According to ML-HSE06+SOC, the Hg0.0625Mg0.9375S0.625Te0.375–GaAs0.5Sb0.5 heterointerface, (001) orientation, at the in-plane lattice constant of Si0.25Ge0.75 (remark: this method failed a lab check) has a hole barrier from the first layer into the second of -1.30 eV.
At the ML-r2SCAN+rVV10 level, a-TeO2-PbO (45 mol% PbO, balance TeO2) (remark: a learned potential made the glass) shows a density of 6.79 g/cm³.
According to ML-DFT (r2SCAN), a neutral Nb vacancy in Nb14S5 (space group Pnma) (Nb-rich) has a defect formation energy of 0.90 eV.
According to ML-DFT (r2SCAN), Ba4As2Se (space group Cc) has a mean lattice thermal conductivity with one isotope of each element at 300 K by the Boltzmann equation in r2SCAN of 0.89 W/(m K).